# Values estimated by a neural network for known or invented materials (not simulated directly)

| Formula | Symmetry | Theory | Width of hyperbolic range [eV] |
|---|---|---|---|
| Mn5O3 | Cmmm | ML-DFT-r2SCAN | 0.05 |
| Sr7In14CuNi3 | P-1 | ML-DFT-r2SCAN | 0.00 |
| La2CuAu3Sb4 (lanthanum copper gold antimonide) | P-4m2 | ML-DFT-r2SCAN | 0.02 |
| AlAg3In2 | C2/m | ML-DFT-r2SCAN | 0.00 |
| Pr2PdAgSb4 (praseodymium palladium silver antimonide) | P-4m2 | ML-r²SCAN+rVV10 | 0.00 |
| Hf-Tc-Ir compound Hf2TcIr | P4/m | ML-DFT-r2SCAN | 0.00 |
| V12Cu2AuO26 (vanadium copper gold oxide) | C2/c | ML-DFT-r2SCAN | 0.00 |
| YZn2SiAs | I4mm | ML-DFT-r2SCAN | 0.00 |
| Ce-Zn-In compound CeZnIn | P-6m2 | ML-DFT-r2SCAN | 0.00 |
| La4SbAsTe2 | P2/m | ML-r²SCAN+rVV10 | 0.00 |
| Ta-Mo-Zr compound TaMo2Zr6 | C2/m | ML-r²SCAN+rVV10 | 0.00 |
| Zr3GdCl (zirconium gadolinium chloride) | Cmcm | ML-DFT-r2SCAN | 0.00 |
| Ta4TiB6 (tantalum titanium boride) | Cmmm | ML-DFT-r2SCAN | 0.00 |
| Au-Zn-Bi compound Au6ZnBi | I4/mmm | ML-DFT-r2SCAN | 0.00 |
| Ba2Pt6ZnGe (barium platinum zinc germanide) | C2/m | ML-DFT-r2SCAN | 0.00 |
| Zr-Ni-Zn compound Zr3Ni8Zn | P2 | ML-DFT-r2SCAN | 0.00 |
| GaAu2SiTe4 | I-4 | ML-r²SCAN+rVV10 | 0.02 |
| Hf-Zr-Au compound HfZr3Au2 | P4mm | ML-DFT-r2SCAN | 0.00 |
| Y-Hf compound YHf | P4/nmm | ML-DFT-r2SCAN | 0.00 |
| CaMn2O2 (calcium manganese oxide) | I4/mmm | ML-DFT-r2SCAN | 0.14 |
| SrCo2GeSi | I4mm | ML-DFT-r2SCAN | 0.00 |
| BaMg11Ge (barium magnesium germanide) | C2/m | ML-DFT-r2SCAN | 0.00 |
| Ta4Al3Ga3SiGe | P31m | ML-DFT-r2SCAN | 0.00 |
| Pd6SnN (palladium tin nitride) | P4/mmm | ML-DFT-r2SCAN | 0.00 |